Estimates for ideal, clean interfaces

According to ML-predicted r2SCAN+rVV10, a Be(10-11)/cubic SrZrO₃(100) stack (remark: this method failed a lab check: work of separation) has a work of separation per unit area of 1.68 J/m².